Machine-learning estimates, not calculations

| Formula | System | Functional | Remark | Result |
|---|---|---|---|---|
| 4H-SiC | single Bi atom replacing Si as a nearest neighbour of the Ti_Si substitutional defect | ML-estimated HSE06 | - | binding energy (Fermi level at the valence band's top) 0.08 eV |
| SiO2 | interstitially diffusing Fe [+3], α-quartz | ML-r2SCAN | - | migration barrier 0.24 eV |
| baddeleyite-type HfO2 | N_O substitutional defect and N occupying one O site side by side | surrogate HSE06 | shallow levels aren't counted | ε(+6/+4) above the valence band maximum 0.49 eV |
| w-AlN | single Si atom replacing N and a single In atom replacing Al side by side | ML-HSE06 | - | energy released by the reaction In_Al(0) + Si_N(0) → In_Al–Si_N(0) 0.23 eV |